Neural-network predictions for possibly hypothetical materials (not simulated directly):

ML-HSE06 + spin-orbit coupling gives the Cd0.0625Mg0.9375S0.125Te0.875–CdTe heterointerface, strained to CdTe (001) (remark: this method failed a lab check) a valence band step from the second layer to the first layer of -0.57 eV.

ML-r2SCAN+U gives NiCo3P4O16 (space group I-4, tetragonal) (300 K) an isotopically pure κ_ph of 3.03 W/m·K.